Surrogate-model predictions

Crystal  Symmetry  Case  Method  Remark  Result
wurtzite AlN  P63mc  nearest-neighbor pair of Te in place of one N atom and Se on the N site  ML-predicted HSE06  shallow levels aren't counted  transition level for +1/0 relative to the VBM 4.93 eV
4H-SiC  -  platinum substituting for silicon next to tin on the silicon site  surrogate HSE06  shallow levels aren't counted  E(-2/-3) − E_VBM 3.13 eV
α-Al2O3  R-3c  one Si atom in place of a host Al atom with one Sr atom in place of a host Al atom as its nearest neighbour  ML-estimated HSE06  shallow levels aren't counted  transition level above valence band (+2/+1) 0.48 eV
zinc-blende GaAs  -  nearest-neighbor pair of a Cl_i interstitial and a Ga vacancy  ML-predicted HSE06  shallow levels aren't counted  transition level above valence band (0/-1) 0.34 eV